Estimates for ideal, clean interfaces

estimated r2SCAN+rVV10 run on Fm-3m Co2MnSi(111) on I-42d CuGaSe2(110) (remark: this method failed a lab check: work of separation) finished: work of separation = 2.1 J/m²
estimated r2SCAN+rVV10 run on Li (110)/FeB-type TiSi (110) interface (remark: this method has passed no lab check, and failed one on pairs that react) finished: work of separation = 1.8 J/m²
estimated r2SCAN+rVV10 run on Co (0001)/rock salt-type ZrN (110) interface (remark: this method has passed no lab check, and failed one on pairs that react) finished: work of separation = 3.4 J/m²
estimated r2SCAN+rVV10 run on Pm-3m Ti3InN (110) on a Pnma LaYO3 (100) substrate (remark: this method failed a lab check: work of separation) finished: work of separation = 2.4 J/m²
estimated r2SCAN+rVV10 run on Fm-3m Al (111) on a Cmcm NiB (010) substrate finished: work of separation = 2.6 J/m²
estimated r2SCAN+rVV10 run on Fddd TiGe2 (001) on a Cmcm YGe (010) substrate finished: work of separation = 2.3 J/m²
estimated r2SCAN+rVV10 run on Pm-3m ThRh3(100) on P63/mmc LaSeF(10-10) (remark: this method failed a lab check: work of separation) finished: work of separation = 0.9 J/m²
estimated r2SCAN+rVV10 run on P-3m1 ZrTe2(0001) on P4/nmm NdOBr(001) (remark: this method failed a lab check: work of separation) finished: work of separation = 0.2 J/m²
estimated r2SCAN+rVV10 run on P-3m1 ZrTe2(0001) on Cmcm InI(010) (remark: this method failed a lab check: work of separation) finished: work of separation = 0.3 J/m²
estimated r2SCAN+rVV10 run on Pm-3m Sr3SnO (100) on a Fm-3m BaS (100) substrate (remark: this method failed a lab check: work of separation) finished: work of separation = 0.6 J/m²
estimated r2SCAN+rVV10 run on Pm-3m Ba3SnO(110) on Fm-3m LaN(100) (remark: this method failed a lab check: work of separation) finished: work of separation = 0.5 J/m²
estimated r2SCAN+rVV10 run on Pm-3m VIr3(100) on Fd-3m Bi2Ir2O7(100) finished: work of separation = 3.4 J/m²
estimated r2SCAN+rVV10 run on I4/mmm NbPd3 (112) on a Pm-3m YB6 (111) substrate finished: work of separation = 3.4 J/m²
estimated r2SCAN+rVV10 run on R32 Ni3Se2(01-12) on Pm-3m NiAl(110) finished: work of separation = 1.6 J/m²
estimated r2SCAN+rVV10 run on R-3c Ti2O3 (0001) on an I4/mmm Ca2ZnN2 (001) substrate (remark: this method failed a lab check: work of separation) finished: work of separation = 2.2 J/m²
estimated r2SCAN+rVV10 run on P6/mmm ThIr5 (11-21) on an I-4 Ni3P (101) substrate finished: work of separation = 4.2 J/m²
estimated r2SCAN+rVV10 run on Cu3Au (111)/MoN-ended δ-MoN-type MoN (11−20) interface (remark: this method has passed no lab check, and failed one on pairs that react) finished: work of separation = 2.8 J/m²
estimated r2SCAN+rVV10 run on Im-3m V (100) on a R-3m Cs2O (0001) substrate (remark: this method failed a lab check: work of separation) finished: work of separation = 0.5 J/m²
estimated r2SCAN+rVV10 run on Pm-3m CuAu3 (111) on a P6_3/mmc Hf2S (0001) substrate finished: work of separation = 4.1 J/m²
estimated r2SCAN+rVV10 run on P6_3/mmc Ti2InN (0001) on a P6_3/mmc MoTe2 (0001) substrate (remark: this method failed a lab check: work of separation) finished: work of separation = 1.9 J/m²
estimated r2SCAN+rVV10 run on I-42d CuAlS2 (110) on a Fm-3m LiCl (100) substrate finished: work of separation = 0.4 J/m²
estimated r2SCAN+rVV10 run on P6/mmm YSi2(11-20) on C2/c NdNbO4(010) (remark: this method failed a lab check: work of separation) finished: work of separation = 0.9 J/m²
estimated r2SCAN+rVV10 run on P6_3/mmc Tm (10-11) on a Pm-3n Mo3Ge (111) substrate finished: work of separation = 3.7 J/m²
estimated r2SCAN+rVV10 run on R-3m NiBr2 (0001) on a Fm-3m Ar (111) substrate finished: work of separation = 0.2 J/m²